Calculated results with some random noise added

{"formula": "crystalline InGaZnO4, with Ga and Zn ordered in rows", "case": "W on In's site next to interstitial H", "xc": "approximate HSE06", "remark": "W_In–H_i(+4) may not be converged; W_In(+3) may not be converged", "fixed-charge binding energy (q = +4) [eV]": -0.67}
{"formula": "rhombohedral LaAlO3", "case": "nearest-neighbor pair of a missing aluminum atom and nitrogen at an oxygen site", "xc": "approximate HSE06", "binding energy (positive if they attract) (N_O(0) + v_Al(-3) → N_O–v_Al(-3)) [eV]": -0.24}